Surrogate-model predictions

Q: What does estimated r2SCAN+rVV10 give for trigonal Si3N4(10-10) on a La2Hf2O7(110) substrate?
A: The ideal work of separation is 2.12 J m-2.

Q: What does estimated r2SCAN+rVV10 give for TiGe2(001) on a CuAu(001) substrate?
A: The ideal work of separation is 2.85 J m-2.

Task: estimate the estimated r2SCAN+rVV10 result for Ca(001) on Zr-ended ZrB2(0001) (aluminium diboride structure) (remark: this method has passed no lab check, and failed one on pairs that react).
Answer: ideal work of separation 1.98 J m-2

Task: estimate the estimated r2SCAN+rVV10 result for Nb(110) on a CrB4(001) substrate.
Answer: ideal work of separation 4.92 J m-2

Task: estimate the estimated r2SCAN+rVV10 result for TbZn(110) on a ZnGa2O4(110) substrate (remark: this method failed a lab check: work of separation).
Answer: ideal work of separation 2.78 J m-2

Q: What does estimated r2SCAN+rVV10 give for Fm-3m Pb(110) on R-3c Ni3C(01-12)?
A: The ideal work of separation is 2.49 J m-2.

Q: What does estimated r2SCAN+rVV10 give for a Ba(110) coating on V2C(110) (ζ-Fe2N structure) (remark: this method has passed no lab check, and failed one on pairs that react)?
A: The ideal work of separation is 1.98 J m-2.

Q: What does estimated r2SCAN+rVV10 give for SrHg(111) on a NbTe4(100) substrate?
A: The ideal work of separation is 1.81 J m-2.

Q: What does estimated r2SCAN+rVV10 give for LuIr2(100) on a Bi2Te3(0001) substrate (remark: this method failed a lab check: work of separation)?
A: The ideal work of separation is 1.74 J m-2.

Task: estimate the estimated r2SCAN+rVV10 result for AlInN2(010) [wurtzite (10-10)] on an InGaZnO4(11-20) substrate.
Answer: ideal work of separation 1.56 J m-2

Q: What does estimated r2SCAN+rVV10 give for tetragonal MoO2(100) on a trigonal SiO2(10-10) substrate (remark: this method failed a lab check: work of separation)?
A: The ideal work of separation is 3.2 J m-2.

Q: What does estimated r2SCAN+rVV10 give for Pm-3m TmAu(111) on Fd-3m SrPd2(111)?
A: The ideal work of separation is 2.27 J m-2.

Q: What does estimated r2SCAN+rVV10 give for Dy2O2Te(101) on an YOF(0001) substrate?
A: The ideal work of separation is 0.65 J m-2.

Q: What does estimated r2SCAN+rVV10 give for Pm-3m YbIn(100) on Pm-3m BaSnO3(100) (remark: this method failed a lab check: work of separation)?
A: The ideal work of separation is 2.95 J m-2.

Q: What does estimated r2SCAN+rVV10 give for TbZn(110) on an Au(110) substrate?
A: The ideal work of separation is 3.09 J m-2.

Task: estimate the estimated r2SCAN+rVV10 result for Cu3TaTe4(110) on an AgLaOS(102) substrate.
Answer: ideal work of separation 0.66 J m-2

Task: estimate the estimated r2SCAN+rVV10 result for Sr(0001) on a FePt(001) substrate.
Answer: ideal work of separation 2.53 J m-2

Q: What does estimated r2SCAN+rVV10 give for Bi3Se4(0001) on a ThGe(100) substrate?
A: The ideal work of separation is 1.12 J m-2.

Q: What does estimated r2SCAN+rVV10 give for P42/mnm SnO2(101) on Pnma GdScO3(110)?
A: The ideal work of separation is 2.32 J m-2.

Task: estimate the estimated r2SCAN+rVV10 result for P213 CoSi(100) on P63/mmc Ta2GaC(0001).
Answer: ideal work of separation 4.71 J m-2

Q: What does estimated r2SCAN+rVV10 give for ZrRh3(111) on a Cu2SnTe3(121) substrate?
A: The ideal work of separation is 2.67 J m-2.

Task: estimate the estimated r2SCAN+rVV10 result for TaN(10-10) [P-6m2] on a TaS3(10-2) substrate.
Answer: ideal work of separation 0.37 J m-2

Q: What does estimated r2SCAN+rVV10 give for Y3Ge4(001) on a W2B(101) substrate?
A: The ideal work of separation is 3.66 J m-2.

Q: What does estimated r2SCAN+rVV10 give for K3OI(100) on a cubic ZnS(110) substrate?
A: The ideal work of separation is 0.96 J m-2.